Formula & Functional & Remark & Work of separation [J/m²] \\
\hline
Ca$_3$BN$_3$(110) (P4/mmm) with a PdSi(011) (Pnma) overlayer & ML-r2SCAN+rVV10 & this method failed a lab check & 1.6 \\
NaRhO$_2$(10$\bar{1}$4) (R$\bar{3}$m) with a CrGeTe$_3$(0001) (R$\bar{3}$) overlayer & ML-r2SCAN+rVV10 & this method failed a lab check & 0.7 \\
Bi(0001) (R$\bar{3}$m) with a BN(100) (F$\bar{4}$3m) overlayer & ML-r2SCAN+rVV10 & this method failed a lab check & 0.6 \\
TiSb$_2$(110) (I4/mcm) with a BaTe(100) (Fm$\bar{3}$m) overlayer & ML-r2SCAN+rVV10 & this method failed a lab check & 0.6 \\
P-4m2 AlInP2(112) [zincblende (110)] on Fm-3m KI(100) & ML-r2SCAN+rVV10 & this method failed a lab check & 0.2 \\
La$_2$O$_3$(01$\bar{1}$1) (P$\bar{3}$m1) with an YSi$_2$(001) (I4$_1$/amd) overlayer & ML-r2SCAN+rVV10 & this method failed a lab check & 1.1 \\
Nb$_2$O$_5$(111) (C2/c) with a Rb$_2$S(110) (Fm$\bar{3}$m) overlayer & ML-r2SCAN+rVV10 & this method failed a lab check & 0.9 \\
ZrN(100) (Fm$\bar{3}$m) with a VN(100) (Fm$\bar{3}$m) overlayer, coincidence cell 2 & ML-r2SCAN+rVV10 & this method failed a lab check & 1.9 \\
PtSn$_2$(111) (Fm$\bar{3}$m) with a GaS(0001) (P6$_3$/mmc) overlayer & ML-r2SCAN+rVV10 & this method failed a lab check & 0.3 \\
Hf$_5$Te$_4$(110) (I4/m) with an In$_2$Si$_2$O$_7$(110) (C2/m) overlayer & ML-r2SCAN+rVV10 & this method failed a lab check & 1.3 \\
Ta$_2$O$_5$(100) (C2/c) with a VIr$_3$(110) (Pm$\bar{3}$m) overlayer, coincidence cell 2 & ML-r2SCAN+rVV10 & this method failed a lab check & 2.1 \\
Ba$_2$ZnN$_2$(101) (I4/mmm) with a MgTe(10$\bar{1}$0) (P6$_3$mc) overlayer & ML-r2SCAN+rVV10 & this method failed a lab check & 1.0 \\
RbAu(110) (Pm$\bar{3}$m) with a La(0001) (P6$_3$/mmc) overlayer & ML-r2SCAN+rVV10 & this method failed a lab check & 1.2 \\
Pnma InSbS3(001) on P63/mmc BN(0001) & ML-r2SCAN+rVV10 & this method failed a lab check & 0.2 \\
YAlO$_3$(100) (Pnma) with a ScTaO$_4$(110) (P2/c) overlayer & ML-r2SCAN+rVV10 & this method failed a lab check & 2.0 \\
P63/mmc PtSb(10-10) on Pnma Sb2Se3(100) & ML-r2SCAN+rVV10 & this method failed a lab check & 0.4 \\
Ba$_2$CaWO$_6$(001) (I4/m) with a NaCl(100) (Fm$\bar{3}$m) overlayer & ML-r2SCAN+rVV10 & this method failed a lab check & 0.9 \\
HfB$_{12}$(110) (Fm$\bar{3}$m) with a Cr(110) (Im$\bar{3}$m) overlayer & ML-r2SCAN+rVV10 & this method failed a lab check & 4.9 \\
RbNdO$_2$(0001) (R$\bar{3}$m) with a PbZrO$_3$(100) (Pbam) overlayer & ML-r2SCAN+rVV10 & this method failed a lab check & 0.8 \\
Nb$_2$Se$_3$(10$\bar{1}$) (P2$_1$/m) with a PtGe(001) (Pnma) overlayer & ML-r2SCAN+rVV10 & this method failed a lab check & 0.8 \\
MgO(100) (Fm$\bar{3}$m) with a PtSb(10$\bar{1}$1) (P6$_3$/mmc) overlayer, coincidence cell 2 & ML-r2SCAN+rVV10 & this method failed a lab check & 0.8 \\
Fm-3m TiN(100) on P4mm PbTiO3(100) & ML-r2SCAN+rVV10 & this method failed a lab check & 2.2 \\
Sr$_3$P$_2$O$_8$(01$\bar{1}$2) (R$\bar{3}$m) with a GdTaO$_4$(001) (P2/c) overlayer, coincidence cell 2 & ML-r2SCAN+rVV10 & this method failed a lab check & 1.1 \\
Pnma GdGaO3(100) on P4mm BaTiO3(100) & ML-r2SCAN+rVV10 & this method failed a lab check & 2.1 \\